ML estimates for real and hypothetical materials (not simulated directly)

1. Ba9Cu3Pt2Se3 (Pmmn), (011) surface: ML-r2SCAN+rVV10 electron work function 2.26 eV